Properties predicted by machine learning for materials that may not exist:

Cs₂UO₂Br₄ (space group P2₁/c, No. 14) was studied in ML-r2SCAN+SOC, where its spin-splitting energy ΔE (VB) equals 0.00 meV. Within ML-r2SCAN+rVV10, the Ag(111)/Ti-ended TiB₂(0001) interface (remark: this method failed a lab check) is found to have a work of adhesion (capped at twice the metal surface energy) of 2.47 J/m^2. K₂Ba₆Mn₂Ru₂O₁₇ (space group P6₃/mmc, No. 194) was studied in ML-r2SCAN shifted to the HSE06 gap, where its predicted absorption onset energy minus bandgap equals 0.075 eV. Within ML-DFT (r2SCAN), FeNi3Sn2 (space group P4/mmm) is found to have a θCW of 479 K.